About these data: all values are estimated by a machine-learned model of the named method and are neither calculated nor measured. Some random noise has been added.

In the case of Mg on Ge's site next to Zn on Si's site in zinc-blende SiGe (F-43m, an ordered alloy), the binding energy of the complex for neutral defects (energy released on pairing) from ML-predicted HSE06 is 1.16 eV.
The short answer is that the ML-predicted HSE06 cluster binding energy (isolated neutral vacancy and dopants minus the neutral cluster) for a vacancy decorated with two In and one Bi on adjacent substitutional sites in Si is about 4.80 eV.
Q: What is the ML-predicted HSE06 stepwise interstitial binding energy for the vacancy-centred AlV cluster in diamond cubic Si (Fd-3m) after capturing the Zr_i defect (remark: all defects neutral)? A: 2.85 eV.
Method: ML-predicted HSE06; property: complex binding energy for neutral defects (positive means attraction); structure: a nearest-neighbor Al_i–Te_Ge pair in α-germanium; value: about 1.45 eV.
We report the ML-predicted HSE06 pairing energy (neutral pair from neutral constituents, positive if bound) for the barium–beryllium complex (Ba_Ge–Be_Ge) in diamond-cubic Ge as 1.2 eV.
Question: For the dopant-decorated vacancy TeC3V in diamond-cubic Ge, what is the total binding energy (energy released on assembling the neutral cluster from isolated neutral defects) in ML-predicted HSE06? Answer: about 3.2 eV.
Estimated binding energy of the complex for neutral defects (positive if bound) for a cobalt-for-germanium substitution complexed with a sulfur interstitial in zinc-blende Si0.5Ge0.5 (compositionally ordered alloy) (ML-predicted HSE06): 1.18 eV.
In ML-predicted HSE06, the incremental binding energy (separate cluster and interstitial minus the combined complex, all neutral) associated with diamond-cubic Ge (Fd-3m) containing Fe at an interstitial site attached to a vacancy whose nearest neighbours include two Sb is about 2.8 eV.
ML-predicted HSE06 predicts the sequential binding energy (energy with which the preformed neutral cluster holds one further neutral interstitial) for a cluster of two Be substituted next to a vacancy in diamond-cubic germanium with one F atom in an interstitial position attached to be about 3.1 eV.
What does ML-predicted HSE06 give for the capture energy (drop in energy on adding one neutral interstitial to the neutral cluster) of H at an interstitial site bound to a vacancy with two B on neighbouring lattice sites in Si-I? 2.8 eV.
The ML-predicted HSE06 prediction for the binding energy E_b (> 0 is attractive) for neutral defects of Au at an interstitial site complexed with O at an interstitial site in α-Ge is about 0.90 eV.
